ML-HSE06 predicts that N at a substitutional site (N_Se) in selenium (P3_121) (remark: further charges may be stable) has a transition level above valence band (0/-1) of 0.63 eV. ML-r²SCAN with HSE06 band edges gives an Er-on-H substitution in SnCl4·5H2O (C2/c, No. 15) (remark: further charges may be stable; 4f levels left out) a transition level above valence band (0/-1) of 4.29 eV. ML-DD-RSH-CAM predicts that Li on Zn's site in MgZnO2 (P3m1) (remark: further charges may be stable) has a transition level above valence band (0/-1) of 2.05 eV. ML-r²SCAN+rVV10 with HSE06 band edges predicts that a C-on-Cd substitution (C_Cd) in Ag2CdSiTe4 (I-42m) (remark: further charges may be stable) has a transition level above valence band (0/-1) of 0.73 eV. ML-r²SCAN+rVV10 with HSE06 band edges gives a C-on-Te substitution (C_Te) in AgBi2Te3F (P2_1/m) (remark: further charges may be stable) a transition level above valence band (0/-1) of 0.15 eV. ML-HSE06 gives an In interstitial (In_i) in ScIn3S6 (P-31c) (remark: further charges may be stable) a transition level above valence band (0/-1) of 2.33 eV. ML-HSE06 predicts that a Sn interstitial (Sn_i) in Ca6SnO8 (Fm-3m) (remark: further charges may be stable) has a transition level above valence band (0/-1) of 4.54 eV. ML-r²SCAN with HSE06 band edges predicts that Cu on Mg's site in Mg5CdO6 (C2/m) (remark: further charges may be stable) has a transition level above valence band (0/-1) of 3.27 eV. ML-HSE06 gives a F-on-S substitution (F_S) in IrPS (P2_13) (remark: further charges may be stable) a transition level above valence band (0/-1) of 2.35 eV. ML-HSE06 gives a Si-on-N antisite defect (Si_N) in orthorhombic calcium silicon nitride (remark: further charges may be stable) a transition level above valence band (0/-1) of 2.30 eV. ML-r²SCAN with HSE06 band edges gives a N-on-O substitution (N_O) in zinc pyrophosphate (C2/m) (remark: further charges may be stable) a transition level above valence band (0/-1) of 1.84 eV. ML-r²SCAN+rVV10 with HSE06 band edges gives a Ge-on-Te substitution (Ge_Te) in AgZnGaTe3 (Cm) (remark: further charges may be stable) a transition level above valence band (0/-1) of 0.22 eV. ML-r²SCAN+rVV10 with HSE06 band edges predicts that a B-on-Ge substitution (B_Ge) in germanium disulfide (I4_1/acd) (remark: further charges may be stable) has a transition level above valence band (0/-1) of 1.09 eV. ML-r²SCAN+rVV10 with HSE06 band edges gives S vacancy in Mo2OS3 (P-6m2) (remark: further charges may be stable) a transition level above valence band (0/-1) of 0.90 eV. ML-DD-RSH-CAM predicts that an I-on-O substitution (I_O) in C16H12K2O6 (P2_1/c) (remark: further charges may be stable) has a transition level above valence band (0/-1) of 5.83 eV. ML-r²SCAN with HSE06 band edges predicts that a N-on-Se substitution (N_Se) in aluminum selenide (Cc) (remark: further charges may be stable) has a transition level above valence band (0/-1) of 0.46 eV. ML-HSE06 gives the W vacancy (V_W) in tungsten dioxide (R3m) (remark: further charges may be stable) a transition level above valence band (0/-1) of 0.49 eV. ML-r²SCAN with HSE06 band edges gives Li on Ca's site in NaCa2Si3O8(OH) (P-1) (remark: further charges may be stable) a transition level above valence band (0/-1) of 2.06 eV. ML-r²SCAN+rVV10 with HSE06 band edges gives H on S's site in PbS (Fm-3m) (remark: further charges may be stable) a transition level above valence band (0/-1) of 0.61 eV. ML-r²SCAN with HSE06 band edges predicts that a C-on-P substitution (C_P) in Au3Sn2Si3P6 (I-43m) (remark: further charges may be stable) has a transition level above valence band (0/-1) of 0.02 eV. ML-HSE06 gives an Al-on-Tb substitution (Al_Tb) in CsTbZnSe3 (Cmcm) (remark: further charges may be stable; 4f levels left out) a transition level above valence band (0/-1) of 2.73 eV. ML-r²SCAN with HSE06 band edges gives interstitial Zr in Ba6CaZr(BO3)6 (R-3) (remark: further charges may be stable) a transition level above valence band (0/-1) of 5.10 eV. ML-DD-RSH-CAM predicts that Li on Ca's site in Ca3Ga2P4 (C2/c) (remark: further charges may be stable) has a transition level above valence band (0/-1) of 0.00 eV. ML-r²SCAN with HSE06 band edges predicts that a Cl-on-O substitution (Cl_O) in La2Pd2O5 (P4_2/m) (remark: further charges may be stable) has a transition level above valence band (0/-1) of 2.36 eV. ML-HSE06 gives the Cu interstitial (Cu_i) in magnesium carbonate (R-3c) (remark: further charges may be stable) a transition level above valence band (0/-1) of 5.94 eV. ML-DD-RSH-CAM predicts that a Li-on-Cd substitution (Li_Cd) in CdInSbTe (R3m) (remark: further charges may be stable) has a transition level above valence band (0/-1) of 0.00 eV. ML-r²SCAN with HSE06 band edges predicts that a Si-on-vanadium substitution (Si_V) in LaV2O6(IO3) (Pbcm) (remark: further charges may be stable) has a transition level above valence band (0/-1) of 1.42 eV. ML-HSE06 predicts that a Fe-on-Ge substitution (Fe_Ge) in GeTeS4 (I-4) (remark: further charges may be stable) has a transition level above valence band (0/-1) of 0.51 eV. ML-r²SCAN+rVV10 with HSE06 band edges predicts that a Ni-on-In substitution (Ni_In) in CdInAsS (R3m) (remark: further charges may be stable) has a transition level above valence band (0/-1) of 0.45 eV. ML-r²SCAN with HSE06 band edges gives a Cl-on-O substitution (Cl_O) in magnesium orthosilicate (Pnma) (remark: further charges may be stable) a transition level above valence band (0/-1) of 5.86 eV. ML-r²SCAN with HSE06 band edges predicts that Mg on La's site in Ca2LaNbO6 (R3) (remark: further charges may be stable) has a transition level above valence band (0/-1) of 1.18 eV.